Estimated by a model fitted to DFT

[estimated HSE06] α-quartz SiO2, nearest-neighbor Be_Si–Na_i pair: complex binding energy for neutral defects (positive means attraction) = 7.16 eV
[ML-predicted HSE06] 4H-SiC, nearest-neighbor Al_Si–Mo_C pair: complex binding energy for (Al_Si-Mo_C)^0 from Al_Si^- + Mo_C^+ (positive means attraction) = 0.94 eV
[ML-predicted HSE06] ordered Hf0.5Zr0.5O2 [Pc], nearest-neighbor Ca_Hf–La_Zr pair, alloy with ordered site occupancy: complex binding energy for (Ca_Hf-La_Zr)^2+ from Ca_Hf^0 + La_Zr^2+ (positive means attraction) = 0.72 eV
[ML-estimated HSE06] baddeleyite-type HfO2, nearest-neighbor Be_Hf–S_O pair: complex binding energy for (Be_Hf-S_O)^4+ from Be_Hf^0 + S_O^4+ (positive means attraction) = 5.68 eV
[ML-HSE06] monoclinic ZrO2, nearest-neighbor v_Zr–Be_i pair: complex binding energy for (v_Zr-Be_i)^0 from v_Zr^2- + Be_i^2+ (positive means attraction) = 3.13 eV
[surrogate HSE06] theta-Al2O3 [C2/m], nearest-neighbor Cl_O–Y_Al pair: complex binding energy for neutral defects (positive means attraction) = 0.47 eV
[ML-predicted HSE06] Ge, nearest-neighbor C_i–Mn_i pair: complex binding energy for n-type limit, E_F = E_c (positive means attraction) = 1.79 eV